Machine-learning estimates, not calculations

| Compound | Case | Functional | Remark | Result |
|---|---|---|---|---|
| m-ZrO2 | Be–C defect pair (BeZr–CO) | ML-estimated HSE06 | shallow levels aren't counted | (-4/0) charge transition level above the VBM 3.88 eV |
| alpha-quartz GeO2 | Mg–Y defect pair (MgGe–YGe) | ML-HSE06 | shallow levels aren't counted | (-2/-1) charge transition level above the VBM 3.83 eV |
| wurtzite AlN | Be–La defect pair (BeAl–LaAl) | ML-predicted HSE06 | shallow levels aren't counted | (-1/0) charge transition level above the VBM 1.43 eV |
| 4H-SiC | B–Zn defect pair (BC–ZnSi) | surrogate HSE06 | shallow levels aren't counted | (0/+1) charge transition level above the VBM 0.28 eV |